| Compound | Space group | System | Method | Remark | Result |
|---|---|---|---|---|---|
| NaY(CO$_3$)(OH)$_2$ | Imma, No. 74 | - | ML-r2SCAN | - | electron band mass 0.85 m_e |
| Hg3Te2Se | Imm2 | neutral Hg vacancy, Hg-rich | ML-r2SCAN+rVV10 | - | E$_{form}$ 1.28 eV |
| K2LiSc2GaO6 | C2 | (001) surface | ML-r2SCAN | - | γ$_{surf}$ 0.74 J/m^2 |
| La$_3$Ta$_2$PdAs$_3$ | P$\bar{6}$2m, No. 189 | - | ML-r2SCAN | - | predicted band-gap energy 0.00 eV |
| La$_3$NiPt | C2/m, No. 12 | - | ML-r2SCAN | - | K$_0$ 43.6 GPa |
| Fm-3m Rb2Se(111) on Fm-3m RbH(100), fit 2 | - | - | ML-r2SCAN+rVV10 | this method failed a lab check | work of interfacial separation 0.19 J/m^2 |
| BaCu/a-HfO$_2$ interface | - | - | ML-r2SCAN | a learned potential made the glass; this method failed a lab check | effective work function of the metal on the dielectric 3.29 eV |
| amorphous In67Ni19B14 oxide | - | - | ML-r2SCAN+rVV10 | a learned potential made the glass | E$_{form}$ -1.86 eV/atom |